# Learned estimates of DFT results for possibly hypothetical materials

orthorhombic Sc<sub>13</sub>Zn<sub>4</sub>Pt<sub>3</sub>O<sub>4</sub> [Cmcm]
functional: ML-DFT (r2SCAN)
minimum unscreened plasma energy over polarizations: 1.18 eV

monoclinic Zr<sub>6</sub>CP<sub>2</sub> [C2/m]
functional: ML-DFT (r2SCAN)
minimum unscreened plasma energy over polarizations: 2.34 eV

monoclinic MgIr<sub>2</sub>Ge<sub>3</sub> [C2/m]
functional: ML-DFT (r2SCAN)
minimum unscreened plasma energy over polarizations: 2.25 eV

cubic FeIr<sub>4</sub>Si [Fm-3m]
functional: ML-DFT (r2SCAN)
minimum unscreened plasma energy over polarizations: 3.52 eV